Task: estimate the ML model of a learned potential result for amorphous Si–Al–La–O (23.9 at.% Si, 6.7 at.% Al, 4.6 at.% La and 64.8 at.% O).
Answer: density 2.84 g/cm3

Q: What does an ML model of a learned potential give for (SiO₂)₀.₇₄₂(Al₂O₃)₀.₁₅₁(Ta₂O₅)₀.₁₀₇ glass?
A: The density is 3.14 g/cm3.

Task: estimate the ML model of a learned potential result for Al₁₄Ge₄As₂₀Se₆₂ glass.
Answer: density 4.07 g/cm3

Q: What does an ML model of a learned potential give for Ge₁₆As₂₀Sb₁₄Te₁₆Se₃₄ glass?
A: The density is 4.88 g/cm3.

Task: estimate the ML model of a learned potential result for Si₅₆As₂₃Sb₂₁ glass.
Answer: density 4.29 g/cm3

Task: estimate the ML model of a learned potential result for Si₀.₄₉Sr₀.₃₇Ta₀.₀₈Ti₀.₀₆O₁.₄₀₉N₀.₁₇₄ glass.
Answer: density 3.83 g/cm3

Q: What does an ML model of a learned potential give for (Al₂O₃)₀.₃₇₃(SiO₂)₀.₄₉₃(SrO)₀.₀₉₉(Ta₂O₅)₀.₀₃₅ glass?
A: The density is 3.02 g/cm3.

Q: What does an ML model of a learned potential give for (MgO)₀.₆₁₅(SiO₂)₀.₃₅₉(Al₂O₃)₀.₀₂₆ glass?
A: The density is 2.75 g/cm3.

Q: What does an ML model of a learned potential give for amorphous Si–Y–Ta–O (25 at.% Si, 5.7 at.% Y, 3 at.% Ta and 66.2 at.% O)?
A: The density is 3.13 g/cm3.

Q: What does an ML model of a learned potential give for amorphous Sc55Ga45 oxide?
A: The density is 4.10 g/cm3.

Q: What does an ML model of a learned potential give for Ga₀.₃₈La₀.₃₂Ta₀.₃O₁.₂₄₃N₀.₃₇₁ glass?
A: The density is 6.09 g/cm3.

Q: What does an ML model of a learned potential give for (Ta₂O₅)₀.₄₄(SiO₂)₀.₄(La₂O₃)₀.₁₆ glass?
A: The density is 5.91 g/cm3.

Task: estimate the ML model of a learned potential result for amorphous Ge27Se39Te34.
Answer: density 4.61 g/cm3

Q: What does an ML model of a learned potential give for Si₀.₆₂Al₀.₃₈O₁.₃₃₉N₀.₃₁₄ glass?
A: The density is 2.60 g/cm3.

Q: What does an ML model of a learned potential give for Si₀.₆Y₀.₄O₁.₁₇₉N₀.₄₁₄ glass?
A: The density is 3.77 g/cm3.

Task: estimate the ML model of a learned potential result for amorphous Ge25Ga6Si4Se65.
Answer: density 4.02 g/cm3

Task: estimate the ML model of a learned potential result for Si₀.₆₁Y₀.₃₃Ta₀.₀₆O₁.₁₃₅N₀.₄₈₇ glass.
Answer: density 3.98 g/cm3

Task: estimate the ML model of a learned potential result for amorphous Si53Ti47 oxide.
Answer: density 2.88 g/cm3

Q: What does an ML model of a learned potential give for amorphous Al52Si48 oxynitride with 33% N?
A: The density is 2.80 g/cm3.

Q: What does an ML model of a learned potential give for amorphous Si37Sc32Y16Al15 oxynitride with 26% N?
A: The density is 3.55 g/cm3.

Q: What does an ML model of a learned potential give for (SiO₂)₀.₅₃₅(Y₂O₃)₀.₁₆₃(MgO)₀.₃₀₂ glass?
A: The density is 3.42 g/cm3.

Q: What does an ML model of a learned potential give for (Y₂O₃)₀.₃₆₆(SiO₂)₀.₅₀₇(Al₂O₃)₀.₁₂₇ glass?
A: The density is 3.95 g/cm3.

Task: estimate the ML model of a learned potential result for Mg₁₀S₉₀ glass (at.%).
Answer: density 2.02 g/cm3

Q: What does an ML model of a learned potential give for Mg₀.₃₃Si₀.₂₉Ti₀.₂₃La₀.₁₅O₀.₇₉₇N₀.₅₃₂ glass?
A: The density is 3.95 g/cm3.